Predictions of a model fitted to DFT for possibly hypothetical materials (not first-principles results)

## MgZn3Ga (space group P21/m)
an ML model of the bands' velocities (r2SCAN, with PBEsol's spin-orbit correction) results
plasma energy ħω_p (r2SCAN): 6.18 eV

## orthorhombic La2WO6 (space group P212121), Mg_La, in the growth that favours it most
ML-r2SCAN with HSE06 band edges results
remark: further charges may be stable
E_form (E_F at midgap): 1.08 eV

## monoclinic CdInCu5PbO7 (space group P21)
ML-G0W0 with spin-orbit coupling results
predicted bandgap: 1.37 eV

## Si2N2O(100) with a monoclinic MoO2(100) overlayer
ML-r2SCAN+rVV10 with HSE06 band edges results
remark: this method failed a lab check
barrier height Φ_Bn: 4.02 eV